Estimates, from a fitted model

Columns: ML-estimated energy gap [electron volts]; ML-estimated thermal conductivity [W/(m K)]; ML-estimated energy of formation [eV per atom]
Ag0.9Cu2.1PS4 (Pmn21): 2.42, 0.83, -0.36
Fe$_{1.13}$Te$_{1.5}$Se$_{0.5}$: 0.33, 2.11, -0.22
EuBr$_{6}$: 1.82, 0.70, -1.10
RbPrTe2: 2.23, 1.53, -1.61
Na$_{0.8}$Ag$_{0.2}$YbS$_{2}$: 2.28, 1.64, -1.85
Cs0.0704Cu0.8096Ag0.1InTe2: 0.99, 1.62, -0.36
KYSe$_{2}$: 3.27, 3.20, -2.02
CoSi$_{2.97}$Sn$_{0.03}$P$_{3}$: 1.40, 10.3, -0.39
P$_{2}$Mo$_{5}$O$_{19}$: 2.63, 4.51, -2.05
Sc$_{12}$Te$_{6}$SiN$_{6}$O$_{5}$: 1.23, 3.60, -2.27
Ba$_{2}$As$_{0.95}$Bi$_{1.05}$Se$_{5}$: 1.18, 0.484, -1.17
EuAl$_{2}$Te$_{4}$: 1.87, 1.13, -1.04
Cu$_{2}$GeSe$_{2.94}$O$_{0.06}$: 0.91, 1.43, -0.30
K0.16HgSiCu1.84Te4: 0.91, 1.11, -0.21
Cs$_{3}$Ta$_{2}$Se$_{11}$: 1.63, 0.62, -0.88
RbBr0.2F0.8: 8.19, 1.34, -2.69